Estimated by a model fitted to DFT

Within ML-r²SCAN+rVV10, a Tl (0001)/wurtzite-type ZnO (10−10) stack (remark: this method failed a lab check: a work of adhesion's change between two substrates) is found to have an interface separation energy of 0.77 J/m². YPt3 (100) on an Y3Ge5 (001) substrate was studied in ML-r²SCAN+rVV10, where its work of separation per unit area equals 4.49 J/m². Cd (0001) on a FeNi3 (111) substrate was studied in ML-r²SCAN+rVV10, where its work of separation per unit area equals 2.28 J/m². LuRh2 (110) on an Au (110) substrate was studied in ML-r²SCAN+rVV10, where its work of separation per unit area equals 3.62 J/m². Ni3Ge (100) on a ThOS (001) substrate was studied in ML-r²SCAN+rVV10 (remark: this method failed a lab check: work of separation), where its work of separation per unit area equals 2.43 J/m². Fd-3m LiZn(100) on Pnma BaCl2(100) was studied in ML-r²SCAN+rVV10 (remark: this method failed a lab check: work of separation), where its work of separation per unit area equals 0.46 J/m². TiSe (10-10) on a Ca4Bi2O (001) substrate was studied in ML-r²SCAN+rVV10 (remark: this method failed a lab check: work of separation), where its work of separation per unit area equals 0.43 J/m². TiB (001) on a HfN (100) substrate was studied in ML-r²SCAN+rVV10, where its work of separation per unit area equals 4.49 J/m².